| Formula | Space group | Method | θ_Debye [K] |
|---|---|---|---|
| BaCu2SnSeS3 | P1 | ML-r2SCAN+rVV10 | 227 |